Estimated by a model fitted to DFT

crystal; functional; remark; work of separation [J/m²]
cubic LaRu2(111)/cubic InSb(111)A interface; surrogate r2SCAN+rVV10; this method failed a lab check: work of separation; 2.23
Fm-3m Ir(111) on Fd-3m LaPt2(110); surrogate r2SCAN+rVV10; -; 3.82
Fm-3m Al(111) on Pmmn TaNi3(010); surrogate r2SCAN+rVV10; -; 4.41
R-3m LiPb(10-11) on Cmcm MgTi2O5(110); surrogate r2SCAN+rVV10; this method failed a lab check: work of separation; 1.13
trigonal Ni2In3(01-11)/tetragonal Na4OI2(001) interface; surrogate r2SCAN+rVV10; this method failed a lab check: work of separation; 0.29
hexagonal Ti3Al(10-10)/cubic LaZn(110) interface; surrogate r2SCAN+rVV10; -; 2.57
W(110) on top of Sc-terminated ScB2(11−21); surrogate r2SCAN+rVV10; this method has passed no lab check, and failed one on pairs that react; 2.86
cubic Ti3AlC(111)/tetragonal Sn(101) interface; surrogate r2SCAN+rVV10; -; 2.71